Estimated by a model fitted to DFT

crystal & functional & remark & ideal work of separation (W_sep) [J m-2] \\
\hline
Fm-3m Cu(100) on Fm-3m CsH(100) & ML-estimated r²SCAN+rVV10 & this method failed a lab check: work of separation & 0.83 \\
V2O5(001)/Ag2SeO4(001) & ML-estimated r²SCAN+rVV10 & - & 0.36 \\